Q: What does ML-HSE06 with spin–orbit coupling give for the interface of AlAs₁₋ₓSbₓ (x = 0.25) with InₓAl₁₋ₓAs (x = 0.8125) grown on GaSb(001) (remark: this method failed a lab check)?
A: The valence band step from In₀.₈₁₂₅Al₀.₁₈₇₅As to AlAs₀.₇₅Sb₀.₂₅ is 0.0 eV.

Task: estimate the ML-HSE06 with spin–orbit coupling result for the interface of In₀.₅Ga₀.₅As₀.₃₁₂₅P₀.₆₈₇₅ with AlAs grown on GaAs(110) (remark: this method failed a lab check).
Answer: valence band step from AlAs to In₀.₅Ga₀.₅As₀.₃₁₂₅P₀.₆₈₇₅ 0.3 eV

Q: What does ML-HSE06 with spin–orbit coupling give for Al0.625Ga0.375As/Zn0.625Mg0.375Se on InP(001) (remark: this method failed a lab check)?
A: The valence band step from Zn₀.₆₂₅Mg₀.₃₇₅Se to Al₀.₆₂₅Ga₀.₃₇₅As is 1.0 eV.

Task: estimate the ML-HSE06 with spin–orbit coupling result for the interface of AlAs₁₋ₓSbₓ (x = 0.75) with In₀.₃₁₂₅Ga₀.₆₈₇₅As₀.₆₂₅Sb₀.₃₇₅ grown on InP(001) (remark: this method failed a lab check).
Answer: valence band step from In₀.₃₁₂₅Ga₀.₆₈₇₅As₀.₆₂₅Sb₀.₃₇₅ to AlAs₀.₂₅Sb₀.₇₅ -0.2 eV

Task: estimate the ML-HSE06 with spin–orbit coupling result for the interface of In₀.₂₅Ga₀.₇₅As₀.₆₈₇₅Sb₀.₃₁₂₅ with In₀.₃₇₅Al₀.₆₂₅As₀.₇₅P₀.₂₅ grown on GaSb(001) (remark: this method failed a lab check).
Answer: valence band step from In₀.₃₇₅Al₀.₆₂₅As₀.₇₅P₀.₂₅ to In₀.₂₅Ga₀.₇₅As₀.₆₈₇₅Sb₀.₃₁₂₅ 0.5 eV

Task: estimate the ML-HSE06 with spin–orbit coupling result for the interface of InAs₁₋ₓPₓ (x = 0.375) with AlP₁₋ₓSbₓ (x = 0.0625) grown on ZnSe(001) (remark: this method failed a lab check).
Answer: valence band step from AlP₀.₉₃₇₅Sb₀.₀₆₂₅ to InAs₀.₆₂₅P₀.₃₇₅ 0.8 eV

Q: What does ML-HSE06 with spin–orbit coupling give for the interface of In₀.₅₆₂₅Al₀.₄₃₇₅As₀.₄₃₇₅P₀.₅₆₂₅ with In₀.₂₅Ga₀.₇₅As₀.₁₂₅P₀.₈₇₅ grown on Al₀.₀₆₂₅Ga₀.₉₃₇₅As(001) (remark: this method failed a lab check)?
A: The valence band step from In₀.₂₅Ga₀.₇₅As₀.₁₂₅P₀.₈₇₅ to In₀.₅₆₂₅Al₀.₄₃₇₅As₀.₄₃₇₅P₀.₅₆₂₅ is 0.0 eV.

Task: estimate the ML-HSE06 with spin–orbit coupling result for the interface of In₀.₃₇₅Al₀.₀₆₂₅Ga₀.₅₆₂₅As₀.₁₂₅Sb₀.₈₇₅ with In₀.₂₅Ga₀.₇₅As₀.₇₅Sb₀.₂₅ grown on CdSe(110) (remark: this method failed a lab check).
Answer: valence band step from In₀.₂₅Ga₀.₇₅As₀.₇₅Sb₀.₂₅ to In₀.₃₇₅Al₀.₀₆₂₅Ga₀.₅₆₂₅As₀.₁₂₅Sb₀.₈₇₅ 0.3 eV

Q: What does ML-HSE06 with spin–orbit coupling give for Hg0.125Zn0.875O/In0.25Al0.6875Ga0.0625N on Al0.1875Ga0.8125N(0001) (remark: this method failed a lab check)?
A: The valence band step from In₀.₂₅Al₀.₆₈₇₅Ga₀.₀₆₂₅N to Hg₀.₁₂₅Zn₀.₈₇₅O is 0.4 eV.

Task: estimate the ML-HSE06 with spin–orbit coupling result for the interface of Hg₀.₄₃₇₅Zn₀.₄₃₇₅Mg₀.₁₂₅Te with ZnₓCd₁₋ₓTe (x = 0.125) grown on CdTe(001) (remark: this method failed a lab check).
Answer: valence band step from Zn₀.₁₂₅Cd₀.₈₇₅Te to Hg₀.₄₃₇₅Zn₀.₄₃₇₅Mg₀.₁₂₅Te 0.2 eV

Task: estimate the ML-HSE06 with spin–orbit coupling result for In0.5Ga0.5P/AlAs on In0.0625Ga0.9375As(001) (remark: this method failed a lab check).
Answer: valence band step from AlAs to In₀.₅Ga₀.₅P 0.1 eV

Q: What does ML-HSE06 with spin–orbit coupling give for the interface of GaSb with In₀.₅Al₀.₅As₀.₄₃₇₅Sb₀.₅₆₂₅ grown on In₀.₈₇₅Al₀.₁₂₅Sb(001) (remark: this method failed a lab check)?
A: The valence band step from In₀.₅Al₀.₅As₀.₄₃₇₅Sb₀.₅₆₂₅ to GaSb is 0.4 eV.